Rough figures, taken from calculations and perturbed at random

zinc-blende GaP, complex of a Si atom occupying a Ga site and a V_Ga vacancy / approximate HSE06 (remark: Si_Ga–v_Ga can rearrange into a lower defect; v_Ga can rearrange into a lower defect) / neutral-state association energy 2.45 eV
rhombohedral LiTaO3, S in interstitial configuration carrying total charge +2 / approximate HSE06 / migration barrier (in all three dimensions) 1.08 eV
monoclinic HfO2 (P21/c), S on O's site next to interstitial Cu / approximate HSE06 (remark: S_O–Cu_i(+6) may not be converged; a level of S_O–Cu_i may be missing) / (+6/+4) level measured from the valence band maximum 1.03 eV
4H-SiC (P63mc), single B atom replacing Si next to Ge on the Si sublattice / approximate HSE06 / thermodynamic charge transition level (0/-1) from the valence band 0.8 eV
θ-Al2O3, F in place of one O atom next to a vacancy on the O site / approximate HSE06 / neutral-state association energy 0.95 eV
Hf0.5Zr0.5O2 in hafnia's polar orthorhombic form, with Hf and Zr in alternate (001) planes, H interstitial beside Ta replacing a Hf atom / approximate HSE06 (remark: some electrons of Ta_Hf–H_i(-5) may be the host's own; Ta_Hf–H_i(-5) may not be converged; some electrons of Ta_Hf–H_i(-6) may be the host's own; Ta_Hf–H_i(-6) may not be converged; the host may rearrange around Ta_Hf–H_i(-6)) / thermodynamic charge transition level (-5/-6) from the valence band 5.73 eV
TiN (Fm-3m), O_N–V_N pair, rock-salt / approximate r2SCAN / migration barrier (in all three dimensions) 3.23 eV
bixbyite In2O3 (Ia-3), 1NN complex of a single Sn atom replacing In with one O atom in an interstitial position / approximate HSE06 / binding energy for Sn_In(+1) + O_i(-2) → Sn_In–O_i(-1) 0.71 eV
wurtzite AlN, hafnium substituting for aluminum paired with sulfur in place of one nitrogen atom / approximate HSE06 / binding energy of the +2 complex -0.77 eV
diamond cubic Si (Fd-3m), nearest-neighbor pair of a missing silicon atom and sulfur replacing a silicon atom / approximate HSE06 / (+1/0) level measured from the valence band maximum 0.25 eV
hexagonal La2O3, F on O's site next to a vacancy of O / approximate HSE06 / ε(+1/-1) above the valence band maximum 5 eV
wurtzite GaN, S on the N site beside Fe in place of one Ga atom / approximate HSE06 / binding energy (positive if they attract) (between neutral defects) 2.04 eV
GaAs (F-43m), tin hopping via vacancies, zinc-blende, on Ga's site, paired with a vacancy of Ga, charge -2 / approximate HSE06 / rate-limiting migration barrier (in all three dimensions) 2.55 eV
diamond (C), B_C-Be_C pair / approximate HSE06 / binding energy for E_F pinned at mid-gap -0.77 eV
ZnO (P63mc), interstitial nitrogen diffusion, wurtzite, charge +1, unpaired electrons: 2 / approximate HSE06 / activation energy for migration (in all three dimensions) 2.93 eV
alpha-quartz SiO2 (P3221), Hf-on-Si substitution and substitutional C on the O site side by side / approximate HSE06 (remark: C_O–Hf_Si(+3) has rearranged away from the named sites; C_O–Hf_Si(+3) may not be converged; C_O–Hf_Si(+2) may not be converged; the host may rearrange around C_O–Hf_Si(+2); the host may rearrange around C_O–Hf_Si(+3)) / ε(+3/+2) referenced to the valence band edge 1.49 eV
zinc-blende GaSb (F-43m), Zn_Ga substitutional defect directly beside a vacancy left by a missing Sb atom / approximate HSE06 (remark: v_Sb can rearrange into a lower defect) / neutral-state association energy 1.15 eV
anatase TiO2, F replacing an O atom next to a V_Ti vacancy / approximate HSE06 / equilibrium binding energy at the conduction band's bottom 0.57 eV
InGaZnO4 (P2/m), bromine migration by the interstitial mechanism, ordered crystalline, charge +1 / approximate HSE06 / activation energy for migration (along [0 1 0]) 1.4 eV
cubic BN, vacancy-mediated Ga_B (V_B partner) in charge state -3 / approximate r2SCAN / rate-limiting migration barrier (in all three dimensions) 3.67 eV
HfSiO4 (I41/amd), nearest-neighbour pair of a vacant Hf site and one F atom in place of a host O atom / approximate HSE06 (remark: the host may rearrange around F_O–v_Hf(+2); a lower state of F_O–v_Hf(+2) may be missing; the host may rearrange around F_O–v_Hf(+1)) / transition level above valence band (+2/+1) 0.64 eV
Y3Al5O12 (Ia-3d), N on O moving with a neighbouring V_O in charge state -1, garnet / approximate r2SCAN (remark: At the highest saddle the closed shell isn't the lowest electronic state) / kinetic barrier to long-range diffusion (along [1 -1 -1]) 3.92 eV
ZnSe, mobile interstitial Ca [+2], zinc-blende / approximate HSE06 / migration barrier (in all three dimensions) 1.2 eV
β-Si3N4, O-on-N substitution adjacent to Mg on the Si sublattice / approximate HSE06 / fixed-charge binding energy (q = +1) 1.21 eV
monoclinic ZrO2, Ca on the Zr sublattice paired with Si on the Zr sublattice at nearest-neighbour distance / approximate HSE06 (remark: the host may rearrange around Ca_Zr–Si_Zr(0); the host may rearrange around Ca_Zr(0)) / binding energy with the Fermi level at the host's own trapped hole's level 0.91 eV
InGaAs2 (P-4m2), vacancy-mediated Te_As (V_As partner) in the +2 charge state, ordered zinc-blende / approximate r2SCAN (remark: The guest and the vacancy have formal charges of one sign, so they may repel, and be kept together only by the definition; In r2SCAN, at the highest saddle, a mostly filled level lies 0.22 eV above the host's conduction edge, so with that method's gap the defect may not hold this charge there) / migration barrier (within the (0 0 1) plane) 2.31 eV
GeO2 (P42/mnm), C_O–V_O pair in charge state 0, rutile, unpaired electrons: 2 / approximate r2SCAN (remark: In HSE06 the form with 0 unpaired electrons is 0.08 eV lower, and its own barrier is 2.84 eV) / long-range migration barrier (in all three dimensions) 2.04 eV
diamond-cubic Ge (Fd-3m), B_Ge-Li_i complex / approximate HSE06 / defect-pair binding energy for B_Ge(-1) + Li_i(+1) → B_Ge–Li_i(0) 0.15 eV
YOF, +2 state of Zn_i, rhombohedral / approximate r2SCAN / activation energy for migration (within the (0 0 1) plane) 2.62 eV
rutile SnO2 (P42/mnm), first-neighbour pair formed by substitutional Zn on the Sn site and a single Zn atom replacing Sn / approximate HSE06 (remark: Zn_Sn–Zn_Sn(-4) may not be converged) / reaction energy gain for Zn_Sn(-2) + Zn_Sn(-2) → Zn_Sn–Zn_Sn(-4) -1.08 eV
bulk 2H-MoS2, complex of a single N atom replacing S and O at a site normally held by S at nearest-neighbour separation / approximate HSE06 (remark: N_S–O_S(0) has its parts in two layers) / transition level above valence band (0/-1) 0.05 eV
B1 MgO, Ga on the Mg sublattice as a nearest neighbour of one Ga atom in place of a host Mg atom / approximate HSE06 / 0/-2 ionization level above the VBM 5.36 eV